Machine-learning estimates, not calculations

crystal, symmetry, case, theory, remark, result
4H-SiC, -, "vacancy on the C site next to an extra, interstitial F atom", surrogate HSE06, shallow levels aren't counted, ε(+2/+1) above the valence band maximum 0.5 eV
cubic Y2O3, Ia-3, strontium replacing an yttrium atom paired with a strontium atom occupying an yttrium site, estimated HSE06, -, "energy lowering upon pairing, Sr_Y(-1) + Sr_Y(0) → Sr_Y–Sr_Y(-1) 0.2 eV"
molybdenite (MoS2), P63/mmc, Ta_Mo-K_i complex, ML-HSE06, -, equilibrium binding energy at the conduction band's bottom 0.39 eV
C, Fd-3m, interstitial C beside a Sc atom occupying a C site, surrogate HSE06, -, neutral-state association energy 3.81 eV
Ge, -, "Fe(Ge) diffusing via V(Ge) in the -1 charge state, diamond-cubic", ML-r2SCAN, -, activation energy for migration 0.81 eV
CoSi2, -, "As_Si + V_Si complex, fluorite-type", ML-predicted r2SCAN, -, migration barrier 2.04 eV
tetragonal SrTiO3, -, B_Ti-Cr_i pair, estimated HSE06, -, "complex binding energy, B_Ti(-1) + Cr_i(+1) → B_Ti–Cr_i(0) 0.78 eV"
2H-WS2, P63/mmc, substitutional Ni on the W site next to the N-on-S substitution, estimated HSE06, -, binding energy (attraction positive) for N_S(0) + Ni_W(0) → N_S–Ni_W(0) 0.15 eV
c-BN, -, Sn-on-B substitution adjacent to the Na_B substitutional defect, ML-predicted HSE06, shallow levels aren't counted, +1/0 ionization level above the VBM 1.2 eV
beta-Si3N4, -, one Ta atom in place of a host Si atom directly beside C occupying one N site, ML-estimated HSE06, -, binding energy (attraction positive) for C_N(+1) + Ta_Si(+1) → C_N–Ta_Si(+2) -0.88 eV
α-Al2O3, -, complex of Ti on the Al site and a Be interstitial, surrogate HSE06, -, reaction energy gain for Ti_Al(-1) + Be_i(0) → Ti_Al–Be_i(-1) 0.93 eV
wurtzite AlN, P63mc, "extra, interstitial N atom beside C substituting for N", surrogate HSE06, shallow levels aren't counted, "+1/0 level, VBM-referenced 1.75 eV"
monoclinic ZrO2, P21/c, H interstitial beside P on the Zr site, ML-estimated HSE06, -, binding energy for all-neutral constituents 3.4 eV
"crystalline InGaZnO4, with Ga and Zn ordered in rows", -, complex of an iodine atom occupying an oxygen site and magnesium replacing a gallium atom, ML-predicted HSE06, shallow levels aren't counted, transition level for +2/+1 relative to the VBM 0.75 eV
wurtzite ZnO, P63mc, extra N atom between lattice sites in the first coordination shell of Ga at a site normally held by Zn, ML-estimated HSE06, -, "energy lowering upon pairing, Ga_Zn(+1) + N_i(0) → Ga_Zn–N_i(+1) 0.13 eV"
beta-Ga2O3, C2/m, Li_Ga-Na_Ga complex, ML-predicted HSE06, -, pair binding energy at total charge -4 -1.52 eV
Sc2O3, -, "Ge on interstitial sites in charge state 0, bixbyite", ML-estimated r2SCAN, -, migration barrier 1.06 eV
cubic GaP, -, one F atom in an interstitial position paired with substitutional Sc on the Ga site at nearest-neighbour distance, ML-predicted HSE06, -, binding energy (positive if they attract) (Sc_Ga(0) + F_i(+1) → Sc_Ga–F_i(+1)) 0.44 eV
α-calcium fluoride, -, substitutional Ag impurity at the Ca site adjacent to the vanadium interstitial, ML-HSE, -, "binding energy Eb (neutral defects, > 0 is attractive) 6.35 eV"
HfO2, P21/c, "Cr migration by the interstitial mechanism, monoclinic, charge 0", ML-predicted HSE06, -, migration barrier 2.66 eV
TiO2, P42/mnm, "Te on interstitial sites in the 0 charge state, rutile", surrogate HSE06, -, long-range migration barrier 1.25 eV
"Hf0.5Zr0.5O2 in hafnia's polar orthorhombic form, with Hf and Zr in alternate (001) planes", -, B on Hf's site next to P on Hf's site, estimated HSE06, shallow levels aren't counted, transition level above valence band (-4/-5) 5.52 eV
wurtzite BeO, P63mc, Na substituting for Be next to a Li atom at an interstitial site, ML-HSE06, -, pair binding energy for a Fermi level at the valence band's top 0.03 eV
SnO2, P42/mnm, "mobile interstitial Ge, q = +4, rutile", estimated r2SCAN, -, migration barrier 0.44 eV